(110)-oriented Tl$_2$SnCl$_5$F surface (I4mm); ML-r2SCAN; ionization potential 7.55 eV
KAgCdTe$_2$ (Cmme); ML-r²SCAN+rVV10; predicted VBM–CBM gap 1.70 eV
scandium oxyfluoride (Pnma), H interstitial defect; an ML model of the study of a defect (r²SCAN, against HSE06's band edges, with one trapped carrier's self-interaction removed) (remark: further charges may be stable); defect formation enthalpy at mid-gap E$_F$ under the growth conditions most favourable to the defect 1.29 eV
monolayer GaTe on VN(100); ML-r²SCAN+rVV10 with HSE06 band edges (remark: this method failed a lab check); n-type Schottky barrier 0.41 eV
La$_2$Y$_3$W$_2$ (C2/m); ML-r2SCAN; plasma frequency 2.48 eV
(001)-oriented KLaCoSn$_{12}$Pt surface (P4/n); ML-r2SCAN; surface formation energy 0.40 J/m^2
CaZnGe$_2$P$_4$ (I$\bar{4}$), Ge-on-Zn antisite defect, at the allowed chemical potentials that minimize its formation energy; ML-r²SCAN with HSE06 band edges (remark: further charges may be stable); midgap formation energy 0.82 eV
KSbTeO$_6$ (P$\bar{3}$1c); ML-r2SCAN; bulk modulus B$_0$ 60 GPa
(100)-oriented Cu$_3$Ge$_5$Zr surface (C2); ML-r²SCAN+rVV10; surface formation energy 1.14 J/m^2
(10$\bar{1}$1)-oriented LaRh$_3$Zn$_2$ surface (P6/mmm); ML-PBEsol; surface formation energy 1.75 J/m^2
CaMnTeO6 (P312); ML-r²SCAN+U; predicted VBM–CBM gap 3.00 eV
Hf$_3$Rh$_2$Se$_3$ (Immm); ML-r2SCAN; ΔH$_f$ -1.05 eV atom⁻¹
film of a-La$_{0.7}$Sc$_{0.3}$O$_{1.5}$ on SiGe; ML-r²SCAN with hybrid band edges (remark: a learned potential made the glass; this method failed a lab check); conduction-band offset ΔE$_c$ (insulator minus the semiconductor) 2.24 eV
amorphous Si89Al7Y4 oxynitride with 31% N; ML-r2SCAN (remark: a learned potential made the glass); formation energy per atom -2.28 eV atom⁻¹
ScAl$_3$N$_4$ (Cm), Mn replacing Sc, at the allowed chemical potentials that minimize its formation energy; ML-r²SCAN with HSE06 band edges (remark: further charges may be stable); midgap formation energy -0.18 eV
InRhO3 (C2/m); ML-r2SCAN; ε(0) 11.4
Sr$_2$PtGa (P2$_1$/m); ML-r2SCAN; bulk modulus B$_0$ 40.3 GPa
(112)-oriented Lu$_5$Pd$_2$Ga surface (I4/mcm); ML-r2SCAN; vacuum work function 3.10 eV
La5IrO4 (I4/mmm); ML-HSE06; predicted VBM–CBM gap 0.00 eV
Sc$_2$Ni$_5$B$_4$ (C2/m); ML-r2SCAN; plasma frequency 3.13 eV
film of a-Si$_{0.9}$Ca$_{0.1}$O$_{1.16}$N$_{0.5}$ on gallium nitride; ML-r²SCAN with hybrid band edges (remark: a learned potential made the glass; this method failed a lab check); conduction-band offset ΔE$_c$ (insulator minus the semiconductor) 3.17 eV
Rb$_3$K$_2$NpO$_6$ (C2/m); ML-HSE06; ion-clamped dielectric constant 3.00
Cu$_2$MgGeSe$_4$ (Pmn2$_1$), vacancy on the Cu sublattice; ML-DD-RSH-CAM (remark: further charges may be stable); transition level ε(0/-1) measured from the VBM 0.09 eV
titanium nitride (001)/magnesium titanate (10$\bar{1}$4) (ilmenite type); ML-r²SCAN+rVV10 with HSE06 band edges; n-type Schottky barrier 0.65 eV
BTaO4 (I41/a); ML-r2SCAN (remark: without LO-TO splitting); top zone-centre optical mode 958 cm-1
indium vanadate (P2/c), Mg replacing In; ML-HSE06 (remark: further charges may be stable); transition level ε(0/-1) measured from the VBM 0.61 eV
La3Sc4MnPS5 (P3m1); ML-r2SCAN; bulk resistivity at room temperature 80 uOhm cm
Mg$_8$Ni$_{15}$TcO$_{32}$ (R$\bar{3}$m); ML-HSE06; predicted VBM–CBM gap 1.19 eV
amorphous SiO2/HfO2 with an oxide layer of 50% Ag and 50% Tb; ML-r2SCAN (remark: a learned potential made the glass; this method failed a lab check; the HfO2 is largely crystalline); ΔV$_{th}$ -0.836 V
amorphous Te$_{43}$As$_{35}$Hf$_{22}$; ML-r²SCAN+rVV10 (remark: a learned potential made the glass); formation energy per atom -0.37 eV atom⁻¹
zinc silicon phosphide (I$\bar{4}$2d), diffusion of interstitial Zn, ion charge: 2, path: the easiest; ML-r²SCAN on a learned potential's paths; migration energy ΔE$_m$ 0.33 eV
TiGe$_2$F$_8$ (C2/c); ML-r²SCAN+U and HSE06; ion-clamped dielectric constant 2.64